Estimated by a model fitted to DFT

When Rh(111)/ZrO2(100) (polar orthorhombic hafnia type) is calculated with ML-estimated r2SCAN+rVV10 (remark: this method failed a lab check: a work of adhesion's change between two substrates), the work of separation is 1.6 J/m².
We ran ML-estimated r2SCAN+rVV10 on I41/amd SrCu2O2(100) on Pbcm PbO(100) and found that its work of separation is 0.56 J/m².
We ran ML-estimated r2SCAN+rVV10 on hexagonal Co(0001) on Ba3SnO(100) and found that its work of separation is 1.94 J/m².
When P4/mmm MnIr(112) on Fd-3m HfMo2(110) is calculated with ML-estimated r2SCAN+rVV10, the work of separation is 5 J/m².
We ran ML-estimated r2SCAN+rVV10 on ZnSnSb2(110) on HgCdTe2(100) [zincblende (110)] and found that its work of separation is 0.94 J/m².
When rhombohedral CuAlO2(01-12) on CaMg2As2(0001) is calculated with ML-estimated r2SCAN+rVV10, the work of separation is 0.73 J/m².
When Zr2InN(0001) on TiTe2(0001) is calculated with ML-estimated r2SCAN+rVV10, the work of separation is 1.96 J/m².
When Pt3Ge(101) on Ag(100) is calculated with ML-estimated r2SCAN+rVV10, the work of separation is 2.59 J/m².
We ran ML-estimated r2SCAN+rVV10 on Fm-3m CeO2(111) on P43212 ZnP2(001) and found that its work of separation is 0.91 J/m².
When Y2Ti2O7(100) on Gd2Ti2O7(100) is calculated with ML-estimated r2SCAN+rVV10, the work of separation is 1.71 J/m².
We ran ML-estimated r2SCAN+rVV10 on Nb3B4(001) on Cu3PSe4(110) (remark: this method failed a lab check: work of separation) and found that its work of separation is 2.65 J/m².
We ran ML-estimated r2SCAN+rVV10 on Nb(110)/N-terminated antiperovskite-structured Ti3AlN(001) (remark: this method has passed no lab check, and failed one on pairs that react) and found that its work of separation is 3.58 J/m².
We ran ML-estimated r2SCAN+rVV10 on Ta2C(10-10) on Sr2Si(100) (remark: this method failed a lab check: work of separation) and found that its work of separation is 2.16 J/m².
We ran ML-estimated r2SCAN+rVV10 on GdSb(100) on LaMg3(111) and found that its work of separation is 1.91 J/m².
When Ta2C(0001) on Rh(111) is calculated with ML-estimated r2SCAN+rVV10, the work of separation is 6.29 J/m².
We ran ML-estimated r2SCAN+rVV10 on HgCdTe2(001) [zincblende (100)] on MgO(100) and found that its work of separation is 0.33 J/m².
When ScPd3(100) on LaTe(100) is calculated with ML-estimated r2SCAN+rVV10, the work of separation is 2.4 J/m².
When Ti2GaC(10-10) on BaPd(010) is calculated with ML-estimated r2SCAN+rVV10, the work of separation is 1.27 J/m².
We ran ML-estimated r2SCAN+rVV10 on Ta2AlC(0001) on tetragonal MoO2(100) and found that its work of separation is 3.79 J/m².
When WB2(0001) on AlN(10-10) is calculated with ML-estimated r2SCAN+rVV10 (remark: this method failed a lab check: work of separation), the work of separation is 3.65 J/m².
We ran ML-estimated r2SCAN+rVV10 on C2/m Pt3Si(11-1) on P42/mnm SnO2(101) (remark: this method failed a lab check: work of separation) and found that its work of separation is 2.66 J/m².
We ran ML-estimated r2SCAN+rVV10 on Ta2N(10-10) on BaAg5(11-21) and found that its work of separation is 2.31 J/m².
We ran ML-estimated r2SCAN+rVV10 on Al(001)/tugarinovite-structured MoO2(010) (remark: this method has passed no lab check, and failed one on pairs that react) and found that its work of separation is 2.64 J/m².
When tetragonal PbTiO3(100) on InGaZnO4(11-20) is calculated with ML-estimated r2SCAN+rVV10, the work of separation is 1.88 J/m².